To the reader: each result here is what a machine-learned model estimates the named functional would give, not a calculation or measurement. Some random noise has been added.

The ML-estimated HSE06 prediction for the complex binding energy (sum of the two neutral formation energies minus that of the neutral pair) of a single O interstitial immediately neighbouring the B interstitial in SiGe, ordered as zinc blende (the real alloy is random) is about 1.8 eV.
The ML-estimated HSE06 functional places the overall cluster binding energy (all species neutral, positive when more stable than the fully separated parts) for a vacancy decorated with two Sb and two Ga on adjacent substitutional sites in Ge at about 4.4 eV.
Next is an interstitial Sc atom held at a vacant site bordered by three Se in substitutional positions in Si (Fd-3m), where ML-estimated HSE06 puts the trap binding energy (last interstitial only, all species neutral, positive if trapped) at 1.8 eV.
Question: For the nearest-neighbour pair of a substitutional Ru atom and Mo on a host lattice site in germanium, what is the pair stabilization energy (energy saved by combining two neutral defects into a neutral complex) in ML-estimated HSE06? Answer: about 1.2 eV.
Entry for interstitial Au added to the dopant-decorated vacancy B4V in Ge (Fd-3m): ML-estimated HSE06 interstitial binding energy (relative to the existing neutral cluster and a distant neutral interstitial, positive if bound) = about 3.9 eV.
Entry for the first-neighbour pair formed by Si occupying one Ge site and substitutional Ba on the Ge site in germanium: ML-estimated HSE06 pair dissociation energy (energy needed to split the neutral pair into isolated neutral defects) = 0.22 eV.
ML-estimated HSE06 puts the neutral complex binding energy for Pd at a site normally held by Si as a nearest neighbour of one Ru atom in an interstitial position in SiGe, ordered as zinc blende (the real alloy is random) at 1.61 eV.
For the stepwise interstitial binding energy for the complex formed when an extra Hf atom between lattice sites joins a cluster of three N substituted next to a vacancy in Si (Fd-3m) (remark: all defects neutral), the ML-estimated HSE06 value is 2.5 eV.
Going by ML-estimated HSE06, the binding energy (energy released when two neutral defects form a neutral pair) for a single H interstitial as a nearest neighbour of an interstitial Co atom in silicon should be 1.8 eV.
Within ML-estimated HSE06, the total vacancy-dopant binding energy for a cluster of two Ga and one S substituted next to a vacancy in silicon (remark: all defects neutral) comes to 5.61 eV.
The ML-estimated HSE06 data give the incremental interstitial binding energy for the complex formed when the Pd_i defect joins the vacancy-dopant cluster Zn2V in silicon (remark: all defects neutral) as 3.1 eV.
We consider the 1NN complex of vanadium substituting for Si with Se on the Si sublattice in SiGe, ordered as zinc blende (the real alloy is random), for which the ML-estimated HSE06 defect-pair binding energy (all species neutral, positive for attraction) is 0.9 eV.
If you need the pair stabilization energy (energy saved by combining two neutral defects into a neutral complex) for silicon with a single Pt atom replacing Si sitting right next to the S-on-Si substitution, ML-estimated HSE06 gives 1.9 eV.
The pair binding energy for the 1NN complex of interstitial W with the Ru_Ge substitutional defect in SiGe (remark: all defects neutral), according to ML-estimated HSE06, is 1.5 eV.
The entry for the 1NN complex of Sr occupying one Si site with Zr on the Si sublattice in SiGe, ordered as zinc blende (the real alloy is random) records the ML-estimated HSE06 binding energy (drop in energy from two distant neutral defects to one neutral pair) as 0.9 eV.
ML-estimated HSE06 predicts the association energy (energy released on pairing, with all species neutral) for silicon containing Pd at an interstitial site and the P-on-Si substitution as nearest neighbours to be 1.03 eV.
